Estimates, from a fitted model

For each compound: ML-estimated band gap [eV]; ML-estimated dielectric constant; ML-estimated total thermal conductivity [W/(cm K)]; ML-estimated Debye temperature θ_D [K]
Sr2SbO3N 2.20, 13.5, 0.0172, 326
Bi2GaO4I 2.18, 29.5, 0.0144, 257
K0.8Fe1.6Se1.96Te0.04 0.57, 12.3, 0.0161, 181
Nd2S0.35Se2.65 2.03, 19.5, 0.0111, 243
Ba2BeSb2 0.92, 17.9, 0.0125, 195
Ba4GaAgSe6 2.31, 11.9, 0.0065, 201
InCuTeO 0.86, 19.8, 0.0302, 190
Co2.6Ni0.4V2O8 1.98, 9.8, 0.0304, 486
Cu2GeSe2O 1.25, 12.8, 0.0104, 248
Al1.9Cu0.1S2.9 3.24, 11.5, 0.0288, 454
K2RuBr6 1.57, 8.2, 0.0063, 130
Cs4HgBr6 3.80, 6.8, 0.00343, 96.1
Hg0.6Co2.4AsSe4Br 1.38, 14.1, 0.0110, 198
FePH4Cl3 3.24, 5.6, 0.0185, 268
Gd2Ge0.6Sn0.4Br2 0.49, 16.9, 0.0105, 194
Nd2S4Hg 2.06, 17.4, 0.0121, 217
ZnZr0.1Hf0.9O3 (Pnma, orthorhombic) 4.87, 28.9, 0.0287, 471
CsGa0.3Al0.7Se2 3.10, 7.3, 0.0074, 141
Cs2NaRhCl6 2.25, 6.0, 0.0070, 192
TlIn2AgSe4 1.30, 20.6, 0.00454, 164
CsNaMo3O10 (Pnma) 3.36, 11.7, 0.0182, 262
Ba2Rb3TmNb4O15 3.54, 50.0, 0.0123, 368
Ta2Y15N3S6O17 2.92, 16.8, 0.0267, 416
SmCd4B3O10 3.72, 12.0, 0.0212, 368
KSnAsSe5 1.60, 15.1, 0.0072, 161
Ba4Bi3O8Cl 3.06, 15.2, 0.0109, 213
Sn0.94Ge0.06Ir2S5 1.24, 14.8, 0.064, 287
Cu2NiGeBi4Se10 0.60, 37.0, 0.0060, 182
Sn3GeSe8 1.70, 12.3, 0.0143, 170
Tl2Te0.2Se0.8S3 1.61, 26.5, 0.00448, 144
Ba2SO4 5.07, 12.0, 0.0169, 287
KCl0.01Sb0.99 0.91, 12.1, 0.0094, 159